{"formula": "Sn4Ag3Nb", "sg": "P4/mmm", "xc": "ML-DFT-r2SCAN", "resistivity at 300 K [μΩ cm]": 26.8}
{"formula": "tetragonal HoTiPdPt", "sg": "P4/nmm, no. 129", "xc": "ML-DFT-PBEsol", "resistivity at 300 K [μΩ cm]": 34.5}